Machine-learning estimates, not calculations

* I4/mmm TiAl3(001) on P63mc ZnO(10-10): ML-predicted r2SCAN+rVV10 (remark: this method failed a lab check: work of separation) work of separation 2.16 J/m²
* Pm-3m SmRh(111) on R-3m Bi2Te3(0001): ML-predicted r2SCAN+rVV10 (remark: this method failed a lab check: work of separation) work of separation 1.94 J/m²
* scheelite-structured CaMoO$_4$(001) covered by TiAl(101): ML-predicted r2SCAN+rVV10 (remark: this method failed a lab check: a work of adhesion's change between two substrates) work of separation 2.02 J/m²
* I4$_1$md NbAs(001) on top of Pm$\bar{3}$m FeCo(110): ML-predicted r2SCAN+rVV10 work of separation 4.63 J/m²
* P2$_1$3 PtAl(100) on top of I4/mcm W$_5$Si$_3$(100): ML-predicted r2SCAN+rVV10 work of separation 3.1 J/m²
* Pm$\bar{3}$m LuPd(100) on top of P$\bar{3}$m1 CaMg$_2$N$_2$(10$\bar{1}$1): ML-predicted r2SCAN+rVV10 (remark: this method failed a lab check: work of separation) work of separation 1.71 J/m²
* Pm-3m YPt3(110) on R-3m PdCoO2(01-15): ML-predicted r2SCAN+rVV10 work of separation 2.61 J/m²
* P$\bar{6}$m2 LiPd(0001) on top of Pnma GdScO$_3$(110): ML-predicted r2SCAN+rVV10 (remark: this method failed a lab check: work of separation) work of separation 1.54 J/m²
* Fm$\bar{3}$m Ni(110) on top of Fd$\bar{3}$m C(100): ML-predicted r2SCAN+rVV10 (remark: this method failed a lab check: work of separation) work of separation 4.21 J/m²
* Im$\bar{3}$m Ir$_3$Ge$_7$(100) on top of Pnnm RuP$_2$(101): ML-predicted r2SCAN+rVV10 (remark: this method failed a lab check: work of separation) work of separation 2.45 J/m²
* P6$_3$/mmc Co(10$\bar{1}$0) on top of I4/m Ti$_4$O$_5$(101): ML-predicted r2SCAN+rVV10 work of separation 4.25 J/m²
* P6$_3$/mmc Hf$_3$Al$_3$C$_5$(0001) on top of Pm$\bar{3}$m Ti$_3$AlN(110): ML-predicted r2SCAN+rVV10 work of separation 3.51 J/m²
* I4$_1$/amd Mo$_2$N(100) on top of P4/mbm Ta$_3$B$_2$(100): ML-predicted r2SCAN+rVV10 work of separation 4.41 J/m²
* Pm$\bar{3}$m TmIn$_3$(100) on top of Immm LiC(011): ML-predicted r2SCAN+rVV10 (remark: this method failed a lab check: work of separation) work of separation 0.86 J/m²
* P63/mmc Os(0001) on F-43m BeSe(111)A: ML-predicted r2SCAN+rVV10 (remark: this method failed a lab check: work of separation) work of separation 1.97 J/m²
* Zn(0001) on GeO2(0001) (quartz structure): ML-predicted r2SCAN+rVV10 (remark: this method failed a lab check: a work of adhesion's change between two substrates) work of separation 0.3 J/m²
* P4/mcc NbTe$_4$(110) on top of Pbam Ca$_2$SnO$_4$(101): ML-predicted r2SCAN+rVV10 (remark: this method failed a lab check: work of separation) work of separation 0.63 J/m²
* I4/mmm TaNi$_2$(112) on top of Fm$\bar{3}$m Ni(100): ML-predicted r2SCAN+rVV10 work of separation 4.72 J/m²
* P63/mmc NbSe2(0001) on Im-3m Fe(110): ML-predicted r2SCAN+rVV10 work of separation 1.84 J/m²
* P$\bar{6}$2m CaAgAs(0001) on top of P$\bar{3}$m1 Ge$_2$Sb$_2$Te$_5$(0001): ML-predicted r2SCAN+rVV10 work of separation 0.59 J/m²
* Fd$\bar{3}$m ScNi$_2$(110) on top of I4/mcm Mo$_5$Si$_3$(110): ML-predicted r2SCAN+rVV10 work of separation 4.52 J/m²
* Im$\bar{3}$m Na(110) on top of I4/mmm Ca$_4$As$_2$O(101): ML-predicted r2SCAN+rVV10 (remark: this method failed a lab check: work of separation) work of separation 0.57 J/m²
* B-terminated CuAl2-structured W$_2$B(001) covered by Ni(001): ML-predicted r2SCAN+rVV10 (remark: this method has passed no lab check, and failed one on pairs that react) work of separation 4.5 J/m²
* R$\bar{3}$ Ba$_2$BiSbO$_6$(10$\bar{1}$4) on top of Pnnm FeSe$_2$(010): ML-predicted r2SCAN+rVV10 work of separation 0.8 J/m²